Crystal; Functional; Remark; Effective metal work function [eV]
crystalline AuTc on amorphous ZrO2 with 4.5 O/nm² between them; ML-r2SCAN; "a learned potential made the glass; this method failed a lab check"; 5.1
crystalline Ti3Hf/amorphous SiO2; ML-r2SCAN; "a learned potential made the glass; this method failed a lab check"; 3.6
BeIn/amorphous ZrO2; ML-r2SCAN; "a learned potential made the glass; this method failed a lab check"; 3.7
crystalline WC/amorphous SiO2; ML-r2SCAN; "a learned potential made the glass; this method failed a lab check"; 4.2
crystalline W3Ti on amorphous Al2O3; ML-r2SCAN; "a learned potential made the glass; this method failed a lab check"; 4.2
crystalline Zr3Nb on amorphous Al2O3 with 4.5 O/nm² between them; ML-r2SCAN; "a learned potential made the glass; this method failed a lab check"; 3.6
AlSn/amorphous ZrO2, interfacial oxygen 7 nm⁻²; ML-r2SCAN; "a learned potential made the glass; this method failed a lab check"; 3.8
crystalline Ir3Ni on amorphous ZrO2; ML-r2SCAN; "a learned potential made the glass; this method failed a lab check"; 4.9
TiMg on amorphous Al2O3; ML-r2SCAN; "a learned potential made the glass; this method failed a lab check"; 3.4
Mo3Ba/amorphous Al2O3, interfacial oxygen 4.5 nm⁻²; ML-r2SCAN; "a learned potential made the glass; this method failed a lab check"; 3.2
Hf3Be/amorphous HfO2; ML-r2SCAN; "a learned potential made the glass; this method failed a lab check"; 3.5
largely disordered Hf3Rh/amorphous Al2O3; ML-r2SCAN; "a learned potential made the glass; this method failed a lab check"; 3.6
crystalline Os on amorphous ZrO2; ML-r2SCAN; "a learned potential made the glass; this method failed a lab check"; 4.6
crystalline W3Zr/amorphous ZrO2, interfacial oxygen 2 nm⁻²; ML-r2SCAN; "a learned potential made the glass; this method failed a lab check"; 3.8
crystalline V3Al on amorphous HfSiO4; ML-r2SCAN; "a learned potential made the glass; this method failed a lab check"; 4.1
BeNb on amorphous SiO2; ML-r2SCAN; "a learned potential made the glass; this method failed a lab check"; 3.9
Pt3V/amorphous Al2O3; ML-r2SCAN; "a learned potential made the glass; this method failed a lab check"; 5.0
Be3Pt on amorphous HfSiO4 with 4.5 O/nm² between them; ML-r2SCAN; "a learned potential made the glass; this method failed a lab check"; 4.2
Pb3Ta on amorphous Al2O3; ML-r2SCAN; "a learned potential made the glass; this method failed a lab check"; 4.2
CdRu/amorphous Al2O3; ML-r2SCAN; "a learned potential made the glass; this method failed a lab check"; 3.9
Mo3Y/amorphous Al2O3; ML-r2SCAN; "a learned potential made the glass; this method failed a lab check"; 3.5
largely disordered Cd3Al/amorphous ZrO2; ML-r2SCAN; "a learned potential made the glass; this method failed a lab check"; 3.7
Ru3Bi/amorphous HfO2, interfacial oxygen 4.5 nm⁻²; ML-r2SCAN; "a learned potential made the glass; this method failed a lab check"; 4.9
NbRe/amorphous HfSiO4; ML-r2SCAN; "a learned potential made the glass; this method failed a lab check"; 4.1